Estimates, from a fitted model

Columns: ML-estimated polycrystalline shear modulus [GPa]; ML-estimated volume modulus [GPa]; ML-estimated θ_D [K]
HfGe₂N₂, 80 127 386
KP₂H₈CN₂O₅, 10.6 19.1 342
Zr₅Pb₂Se₆S₆, 23.6 44.6 216
P2BTe0.5Se0.5, 46.2 64 381
V7S12, 43.6 80 404
P₂SeO₇ (space group P1̄, no. 2), 23.5 33.4 359
Cs₂RbSrTlCl₈, 7.7 15.9 144
I₂O₇, 23.7 28.2 275